ML-DFT-r2SCAN gives SrHf2P [Cmcm, No. 63] a plasma frequency ωp of 2.5 eV. ML-DFT-r2SCAN gives a Zr3Ir/gallium arsenide (100) Schottky junction a specific interface energy γi of -0.4 J m⁻². ML-r2SCAN+rVV10 gives C9H15NO7 [P21, No. 4] an estimated energy band gap of 4.5 eV. ML-DFT-r2SCAN gives LiSrCuO2 [P-1] an electron band mass of 1.0 m0. ML-DFT-r2SCAN gives Ni2CoPt [I-4m2] a B0 of 222 GPa. ML-DFT-r2SCAN gives Sc16As11Se [P-4, No. 81] a B0 of 86 GPa. ML-DFT-r2SCAN gives silicon magnesium yttrium oxide glass (Mg/(Si+Mg+Y) = 0.19, Y/(Si+Mg+Y) = 0.11) (remark: a learned potential made the glass) a ΔEf of -3.0 eV per atom. ML-DFT-r2SCAN predicts that an amorphous SiO2/HfO2 gate stack with 75% Sc–25% Ce oxide dipole layer (remark: a learned potential made the glass; this method failed a lab check; the HfO2 is largely crystalline) has a ΔVt of -0.30 V. ML-DFT-HSE06 predicts that CoSiTe [P21/c] has an estimated energy band gap of 0.9 eV. ML-DFT-r2SCAN predicts that CoTa2Y2SiGe3 [R3, No. 146] has a plasma frequency ωp of 1.8 eV. ML-vdW-DF3-opt2 predicts that TaY2C2 [P-3m1, No. 164] has a formation energy of -0.5 eV per atom. ML-r2SCAN+rVV10 predicts that amorphous C91N3Te6 at 3.354 g/cm³ (remark: a learned potential made the glass) has a tensile modulus of 654 GPa.